Estimates, from a fitted model

# ML-estimated enthalpy of formation ΔH_f [eV/atom]; ML-estimated mean atomic volume [Å³]; ML-estimated Debye temperature θ_D [kelvin]; ML-estimated Knoop hardness [GPa]
selenium monoxide (SeO): -0.55 18.76 189 1.6
magnesium antimonide (MgSb): -0.37 27.2 248 1.9
Rb4Bi2SeS4: -0.99 33.1 160 0.8
YbAsO3: -2.61 13.61 361 6.6
Cs6Fe2Au3Cl21: -1.33 29.6 131 0.9
silver tungsten sulfide (Ag2WS3) (P21/c): -0.41 20.3 163 1.4
NaPb2 intermetallic: -0.19 29.2 122 0.51
RbCa0.99Tm0.01I3: -1.82 42.7 125 0.48
rhodium selenide (Rh2Se3): -0.46 17.83 302 5.2
HoCr2: 0.05 17.55 278 4.3
Nb7Cu intermetallic: 0.00 17.37 299 4.0
strontium nitride (Sr3N2) (Ia-3): -0.69 23.0 287 3.3
diphosphorus trisulfide (P2S3): -0.25 23.1 226 0.53
potassium iron oxide (K4FeO3): -1.50 20.3 273 1.6
lutetium monohydride (LuH): -0.62 14.77 290 3.8
FeCs2SiTe4: -0.69 38.6 124 1.3